1L-GaS supported on tin(100) by ML-r²SCAN+rVV10 => work of separation without relaxation 0.30 J/m^2